Rough figures, taken from calculations and perturbed at random

crystal, space group, system, functional, remark, result
SiO2, P3221, "Ar migration by the interstitial mechanism, α-quartz, charge 0", approximate r2SCAN, -, ΔEm ([0 0 1] direction) 0.13 eV
rhombohedral alumina, #167, "interstitial chlorine (Cl(i)) diffusion, corundum, -1 charge state", approximate r2SCAN, "In r2SCAN a form with the displaced host atom further from the guest, or the host further rearranged, lies up to 0.2 eV below the lowest compact form; The r2SCAN search in 270 sites also met a path whose top is at only about 0.8 eV", ΔEm for 3D migration 1.53 eV
cubic boron nitride, #216, "interstitial lanthanum (La(i)) diffusion, zinc-blende, +3 charge state", approximate HSE06, "In r2SCAN a form with the displaced host atom further from the guest, or the host further rearranged, lies up to 1.0 eV below the lowest compact form", ΔEm for 3D migration 4.08 eV
HfO2, P21/c, "Sc migration by the vacancy mechanism, monoclinic, on Hf's site, paired with a vacancy of Hf, charge -5", approximate r2SCAN, "The guest and the vacancy have formal charges of one sign, so they may repel, and be kept together only by the definition", ΔEm ([0 0 1] direction) 2.5 eV
gallium nitride, -, "interstitial tantalum (Ta(i)) diffusion, +3 charge state", approximate HSE06, "In r2SCAN a form with the displaced host atom further from the guest, or the host further rearranged, lies up to 0.2 eV below the lowest compact form", 2D migration barrier in the (0 0 1) plane 1.56 eV
trigonal germanium dioxide, #152, "interstitial fluorine (F(i)) diffusion, α-quartz, +1 charge state", approximate HSE06, -, ΔEm ([0 0 1] direction) 1.83 eV
cubic silicon carbide, #216, "interstitial platinum (Pt(i)) diffusion, 3C, neutral", approximate r2SCAN, -, ΔEm for 3D migration 2.5 eV
ZnS, F-43m, "Se migration by the vacancy mechanism, zinc-blende, on S's site, paired with a vacancy of S, charge 0", approximate HSE06, "The r2SCAN search in 64 sites also met a path whose top is at only about 2.9 eV; The lowest form's or the saddle's largest moves, in the smaller cell and then in HSE06, add up to over 0.8 Å, so HSE06's value is less sure", ΔEm for 3D migration 3.18 eV
germanium, -, "interstitial fluorine (F(i)) diffusion, -1 charge state", approximate HSE06, -, ΔEm for 3D migration 0.71 eV
tetragonal strontium titanate, #140, "interstitial chromium (Cr(i)) diffusion, tetragonal, +2 charge state, unpaired electrons: 4", approximate r2SCAN, "The search reached its limit of time before it had tried every likely hop, so a lower path is likelier than usual; The lowest form's or the saddle's largest moves, in the smaller cell and then in HSE06, add up to over 0.8 Å, so HSE06's value is less sure", ΔEm for 3D migration 1.88 eV
gallium phosphide, -, "diffusion of the N(P)-v(P) complex, +1 charge state", approximate r2SCAN, "At the lowest form or the saddle a carrier is only weakly bound, and spreads over much of the supercell", ΔEm for 3D migration 3.24 eV
hexagonal silicon nitride, #176, "interstitial phosphorus (P(i)) diffusion, β-phase, +1 charge state", approximate r2SCAN, -, ΔEm ([0 0 1] direction) 0.19 eV
CaF2, Fm-3m, "Cu migration by the interstitial mechanism, fluorite-type, charge +2, unpaired electrons: 1", approximate r2SCAN, -, ΔEm for 3D migration 2.5 eV
tetragonal titanium dioxide, #141, "interstitial molybdenum (Mo(i)) diffusion, anatase, +6 charge state", approximate HSE06, -, ΔEm for 3D migration 2.68 eV
tetragonal hafnium silicate, #141, "interstitial helium (He(i)) diffusion, zircon-type, neutral", approximate r2SCAN, -, ΔEm ([0 0 1] direction) 0.27 eV
zinc selenide, -, "interstitial hydrogen (H(i)) diffusion, +1 charge state", approximate r2SCAN, -, ΔEm for 3D migration 0.64 eV
cubic yttrium oxide, #206, "interstitial germanium (Ge(i)) diffusion, bixbyite, +4 charge state", approximate r2SCAN, -, ΔEm for 3D migration 1.97 eV
indium phosphide, -, "diffusion of the Be(In)-v(In) complex, -4 charge state", approximate r2SCAN, "The guest and the vacancy have formal charges of one sign, so they may repel, and be kept together only by the definition", ΔEm for 3D migration 2.65 eV
cubic scandium oxide, #206, "interstitial germanium (Ge(i)) diffusion, bixbyite, +4 charge state", approximate HSE06, -, ΔEm for 3D migration 1.65 eV
Y3Al5O12, Ia-3d, "Sn migration by the interstitial mechanism, garnet, charge +4", approximate HSE06, "r2SCAN's barrier changed by -0.30 eV from the smaller supercell to the larger, so it may not be converged in the cell's size; In r2SCAN a form with the displaced host atom further from the guest, or the host further rearranged, lies up to 0.2 eV below the lowest compact form", ΔEm for 3D migration 2.09 eV